Surrogate-model predictions

Task: estimate the surrogate r2SCAN+rVV10 result for the V(100) [Im-3m]/Nb(110) [Im-3m] interface.
Answer: work of separation 4.05 J/m²

Task: estimate the surrogate r2SCAN+rVV10 result for the YSi2(11-20) [P6/mmm]/YGe(010) [Cmcm] interface.
Answer: work of separation 1.59 J/m²

Q: What does surrogate r2SCAN+rVV10 give for the HfPdSn(110) [F-43m]/Cu2SnS3(010) [Cc] interface?
A: The work of separation is 2.32 J/m².

Task: estimate the surrogate r2SCAN+rVV10 result for the Th(111) [Fm-3m]/Nd(0001) [P63/mmc] interface.
Answer: work of separation 1.97 J/m²

Task: estimate the surrogate r2SCAN+rVV10 result for Pm-3m ScAl3(110) on Fm-3m MgO(100) (remark: this method failed a lab check: work of separation).
Answer: work of separation 0.97 J/m²

Task: estimate the surrogate r2SCAN+rVV10 result for Pm-3m SrTl(110) on P4mm BaTiO3(110) (remark: this method failed a lab check: work of separation).
Answer: work of separation 1.68 J/m²

Q: What does surrogate r2SCAN+rVV10 give for Fm-3m HfB12(110) on R-3m LiPb(10-11)?
A: The work of separation is 2.43 J/m².

Q: What does surrogate r2SCAN+rVV10 give for Fm-3m LaSb(100) on Pnma BaSi2O5(100) (remark: this method failed a lab check: work of separation)?
A: The work of separation is 0.55 J/m².